Predictions of a model fitted to DFT for real and hypothetical materials

ML-HSE06 run on CsGd(CO₃)₂ in C2/c, #15 finished: predicted Eg = 6.1 eV
ML-HSE06 run on Rb₃NaTi₂O₆ in C2/m, #12 finished: predicted Eg = 5.1 eV
ML-HSE06 run on MgNi₂O₄ in P-42m, #111 finished: predicted Eg = 1.6 eV
ML-HSE06 run on Na2PdSe2S in C2/m finished: predicted Eg = 1.1 eV
ML-HSE06 run on In6MoO12 in R-3 finished: predicted Eg = 3.5 eV
ML-HSE06 run on Pb₂NiWO₆ in Fm-3m, #225 finished: predicted Eg = 3.6 eV
ML-HSE06 run on Ca₂NbMoO₆ in P2₁/c, #14 finished: predicted Eg = 1.7 eV
ML-PBE0 run on AlHo3O6 in P63/m (remark: 4f levels left out) finished: predicted Eg = 6.3 eV